Estimated by a model fitted to DFT

## alpha-Al2O3 [R-3c], vacancy of Al next to interstitial Fe
ML-HSE06 results
pair binding energy (positive = bound) for (V(Al)–Fe(i)) (q = -3) from V(Al) (q = -3) + Fe(i) (q = 0): 0.85 eV

## elemental silicon (Si), In(Si)–F(Si)
surrogate HSE06 results
pair binding energy (positive = bound) for neutral defects: 2.55 eV

## o-hafnium(IV) oxide [Pca21], Li(i)–La(Hf)
ML-predicted HSE06 results
pair binding energy (positive = bound) for n-type limit, EF = Ec: 0.35 eV

## tetragonal rutile tin(IV) oxide, Li(Sn)–Cu(Sn)
surrogate HSE06 results
pair binding energy (positive = bound) for (Cu(Sn)–Li(Sn)) (q = -2) from Cu(Sn) (q = -1) + Li(Sn) (q = -1): 1.08 eV